In place of calculations or measurements, all entries below give a machine-learned model's estimate of what the named method would yield. Some random noise has been added.

Within the surrogate r2SCAN approximation, the work of separation for CoAl(110) deposited over N at 0.12 monolayer coverage on WSi-ended W5Si3(110) (W5Si3 structure) (remark: not checked against measurements) takes the value about 2.9 J/m².
The binding energy (energy released when two neutral defects form a neutral pair) that surrogate HSE06 assigns to the product of a single Pt adatom falling into the V_Se defect in monolayer MoSe2 is 3.7 eV.
In surrogate HSE06, the defect-defect binding energy associated with the Mn interstitial and Al on the Ge sublattice side by side in SiGe (remark: all defects neutral) is 1.5 eV.
Applied to an interstitial Na atom adjacent to Br on the O sublattice in θ-Al2O3, surrogate HSE06 gives the defect binding energy (pair and separate parts all uncharged, positive means bound) as -0.83 eV.
We report the surrogate HSE06 pair stabilization energy (energy saved by combining two neutral defects into a neutral complex) for HfO2 (Pca21) containing a vacant O site and one P atom in place of a host O atom as nearest neighbours as 2.9 eV.
Property: pair binding energy (energy of the isolated neutral defects minus that of the neutral pair); system: a pair of adjacent defects in anatase TiO2 comprising substitutional Al on the Ti site and Sn at a site normally held by Ti; surrogate HSE06 value: 0.25 eV.
Next is an interface between Sr (fcc) and Si(001) containing S substituting for Si (remark: an idealized interface), where surrogate r2SCAN puts the energy of segregation (dopant at the optimal interface site minus dopant in the semiconductor) at about -3.25 eV.
Density functional theory with surrogate r2SCAN puts the relaxed adhesion energy (work per area to split the interface, minimized over which surface keeps the impurity) for the Nb(110)/Si-ended X1 oxyorthosilicate-type La2SiO5(010) junction incorporating C at an areal density of 4.8 nm^-2 (remark: not checked against measurements) at 0.5 J/m².
Evaluating the impurity-modified work of separation for an interface holding 11.0 atoms/nm² of O between CoAl(110) and ZrSi(111) (FeB structure) (remark: not checked against measurements) with surrogate r2SCAN gives about 1.0 J/m2.
Method: surrogate r2SCAN; property: segregation energy (negative when the best interface site is more stable than a site inside the semiconductor); structure: a single Al atom replacing Si at the buried interface of ZrGe2 (C49)-covered SiGe(001) (remark: an idealized interface); value: -0.9 eV.
The surrogate HSE06 result for the pair binding strength (energy by which the neutral pair lies below its separate neutral constituents) of a defect pair in SiGe, ordered as zinc blende (the real alloy is random) with interstitial Pt next to substitutional Pd on the Ge site is 1.6 eV.
The surrogate HSE06 data give the binding energy for SiGe, ordered as zinc blende (the real alloy is random) with the O_Si substitutional defect sitting right next to a single Ga atom replacing Ge (remark: all defects neutral) as about 1.5 eV.
